ML estimates for materials that may not exist (not first-principles results):

tetragonal Pt2As4Ni (P4/nmm, no. 129)
functional: ML-DFT-r2SCAN
interband contribution to ε2 at 0.75 eV: 32

tetragonal SrAg3Mo4 (P4/mmm, no. 123)
functional: ML-DFT-r2SCAN
interband contribution to ε2 at 0.75 eV: 36

trigonal Sr9In8Pd2Pt (P-31m, no. 162)
functional: ML-DFT-r2SCAN
interband contribution to ε2 at 0.75 eV: 39

La2FeTiIr2 (P21/c)
functional: ML-DFT-r2SCAN
interband contribution to ε2 at 0.75 eV: 42

rhombohedral AgGa2Al (R3m, no. 160)
functional: ML-DFT-r2SCAN
interband contribution to ε2 at 0.75 eV: 101

Ta3Ca4In4 (Pm)
functional: ML-DFT-r2SCAN
interband contribution to ε2 at 0.75 eV: 36

orthorhombic Ca2Ir2Sc (Immm, no. 71)
functional: ML-DFT-r2SCAN
interband contribution to ε2 at 0.75 eV: 22

orthorhombic La3Mg2Co (Cmmm, no. 65)
functional: ML-DFT-r2SCAN
interband contribution to ε2 at 0.75 eV: 48

LiLaN (P4/nmm)
functional: ML-DFT-r2SCAN
interband contribution to ε2 at 0.75 eV: 9

monoclinic Ca2Zn3CuSn4 (C2/m, no. 12)
functional: ML-DFT-r2SCAN
interband contribution to ε2 at 0.75 eV: 27

hexagonal TeYNi2 (P-6m2, no. 187)
functional: ML-DFT-r2SCAN
interband contribution to ε2 at 0.75 eV: 18

MgRu3Si2 (P4/mmm)
functional: ML-DFT-r2SCAN
interband contribution to ε2 at 0.75 eV: 21

Nd2PdPb (Amm2)
functional: ML-DFT-r2SCAN
interband contribution to ε2 at 0.75 eV: 35

monoclinic Sc3Pb2Se8S6 (C2/m, no. 12)
functional: ML-r2SCAN+rVV10
interband contribution to ε2 at 0.75 eV: 2.4

cubic Ba3ZrZn3Ga3CoRh (F-43m, no. 216)
functional: ML-DFT-r2SCAN
interband contribution to ε2 at 0.75 eV: 39

ErWGe (Pnma)
functional: ML-DFT-r2SCAN
interband contribution to ε2 at 0.75 eV: 24

gersdorffite (NiAsS) (P2_13, no. 198)
functional: ML-DFT-r2SCAN
interband contribution to ε2 at 0.75 eV: 33

tetragonal CaPdAs (I4_1md, no. 109)
functional: ML-DFT-r2SCAN
interband contribution to ε2 at 0.75 eV: 15

tetragonal SrPd4P4 (I4/m, no. 87)
functional: ML-DFT-r2SCAN
interband contribution to ε2 at 0.75 eV: 17

Al3Zn3Ni2Pb3 (P63mc)
functional: ML-DFT-r2SCAN
interband contribution to ε2 at 0.75 eV: 59

Ti6Te8OsPt3 (P4/n)
functional: ML-DFT-r2SCAN
interband contribution to ε2 at 0.75 eV: 18

tetragonal La2Pd3CuSb4 (P-4m2, no. 115)
functional: ML-DFT-r2SCAN
interband contribution to ε2 at 0.75 eV: 37

monoclinic CoSiBi (P2_1/c, no. 14)
functional: ML-DFT-r2SCAN
interband contribution to ε2 at 0.75 eV: 27

monoclinic Au5In4 (C2/m, no. 12)
functional: ML-DFT-r2SCAN
interband contribution to ε2 at 0.75 eV: 72